Estimated by a model fitted to DFT

compound; theory; remark; work of separation [J/m²]
R-3m RbSmS2(10-11) on Fm-3m Rb2O(110); estimated r²SCAN+rVV10; -; 0.7
CuAu-I-type MnPt(001)/cubic CdF2(111) stack; estimated r²SCAN+rVV10; this method failed a lab check: work of separation; 1.27
orthorhombic Ru5Si3(010)/tetragonal Zr2Ni(101) stack; estimated r²SCAN+rVV10; -; 4.68
I4/mcm Ir3Si(101) on Pnma Ca2Ge(001); estimated r²SCAN+rVV10; this method failed a lab check: work of separation; 2.72
P-31m Ta2N(0001) on P-3m1 BaMg2As2(0001); estimated r²SCAN+rVV10; this method failed a lab check: work of separation; 2.07
rhombohedral Pt2Te3(0001)/ilmenite-type CaSnO3(0001) stack; estimated r²SCAN+rVV10; this method failed a lab check: work of separation; 0.36
Fdd2 Au2O3(010) on Ama2 Sr2GeSe4(100); estimated r²SCAN+rVV10; -; 1.6
Pm-3m TbMg(111) on Fm-3m SrSe(100); estimated r²SCAN+rVV10; this method failed a lab check: work of separation; 0.92
Pnma PtSi(101) on P21/m ZrTe3(001); estimated r²SCAN+rVV10; -; 0.92
cubic Ti2C(100)/trigonal SnS2(0001) stack; estimated r²SCAN+rVV10; this method failed a lab check: work of separation; 3.35
orthorhombic ZnGeN2(010)/SiO2(001) (P43212) stack; estimated r²SCAN+rVV10; -; 2.7
Pm-3m ThRh3(111) on P63/mmc TaS2(0001); estimated r²SCAN+rVV10; -; 2.38
tetragonal Cu2ZnSnSe4(001)/tetragonal K2MgH4(001) stack; estimated r²SCAN+rVV10; -; 0.88
tetragonal SnF4(001)/tetragonal Cu2CdSnS4(001) stack; estimated r²SCAN+rVV10; -; 0.35
rhombohedral NaHoS2(10-14)/B1 LiH(100) stack; estimated r²SCAN+rVV10; -; 0.48
P63/mmc WSe2(0001) on P-3m1 Ba3MgNb2O9(0001); estimated r²SCAN+rVV10; -; 0.47
scheelite-type CaWO4(101)/orthorhombic MgB7(001) stack; estimated r²SCAN+rVV10; -; 1.13
tetragonal AgIn5Se8(001)/hexagonal YCuO2(11-22) stack; estimated r²SCAN+rVV10; -; 0.83
Be(0001) on ZnTiO3(0001) (ilmenite structure); estimated r²SCAN+rVV10; this method failed a lab check: a work of adhesion's change between two substrates; 1.06
orthorhombic CdP2(100)/orthorhombic Ge2ON2(110) stack; estimated r²SCAN+rVV10; -; 1.63
hexagonal NdGa2(10-11)/TaN(10-10) (P-62m) stack; estimated r²SCAN+rVV10; -; 3.16
2H delafossite AgAlO2(10-10)/cubic AlAs(110) stack; estimated r²SCAN+rVV10; -; 0.99
orthorhombic Sc2Te3(001)/tetragonal ZnSnAs2(110) stack; estimated r²SCAN+rVV10; -; 0.99
cubic BaNbO3(110)/tetragonal Co2B(101) stack; estimated r²SCAN+rVV10; -; 1.96
γ-Ni(110)/orthorhombic BiInO3(010) stack; estimated r²SCAN+rVV10; this method failed a lab check: work of separation; 2.17
TaN(11-20) (P-6m2)/SiO2(001) (P41212) stack; estimated r²SCAN+rVV10; this method failed a lab check: work of separation; 2.67
trigonal MgO2H2(0001)/trigonal CaCd2P2(0001) stack; estimated r²SCAN+rVV10; -; 0.37
cubic YZn(111)/cubic BaMoO3(111) stack; estimated r²SCAN+rVV10; -; 2.92
AgMg(110) on ThO2(111) (fluorite structure); estimated r²SCAN+rVV10; this method failed a lab check: a work of adhesion's change between two substrates; 0.84
rhombohedral B(10-11)/monoclinic Y2Si2O7(010) stack; estimated r²SCAN+rVV10; -; 2.29
R-3c NdAlO3(11-20) on P21/m ZrSe3(001); estimated r²SCAN+rVV10; -; 0.52
hexagonal Cr2AlC(0001)/MgCu2-type YPt2(111) stack; estimated r²SCAN+rVV10; -; 4.52